At the ML-r2SCAN+rVV10 level, the Ni(111)/TiO2-terminated BaTiO₃(001) interface (remark: this method failed a lab check) shows a work of separation W_sep of 1.78 J m⁻².
According to ML-r2SCAN+rVV10, the Co(0001)/SrO(110) interface (remark: this method failed a lab check) has a work of separation W_sep of 1.48 J m⁻².